Machine-learning estimates, not calculations

rhombohedral SrZrN<sub>2</sub>(10-14) covered by TiSi<sub>2</sub>(111) [Fddd] was studied in ML-predicted r2SCAN+rVV10 (remark: this method failed a lab check: work of separation), where its interfacial work of separation equals 1.25 J/m2.
Within ML-predicted r2SCAN+rVV10, orthorhombic BaPd(010) covered by cubic Laves phase HfMo<sub>2</sub>(110) is found to have an interfacial work of separation of 1.96 J/m2.
Within ML-predicted r2SCAN+rVV10, Fm-3m HfB12(110) on Ama2 Sr2SnS4(100) (remark: this method failed a lab check: work of separation) is found to have an interfacial work of separation of 1.29 J/m2.
Pm-3m FeCo(110) on Cmcm YGe3(021) was studied in ML-predicted r2SCAN+rVV10, where its interfacial work of separation equals 3 J/m2.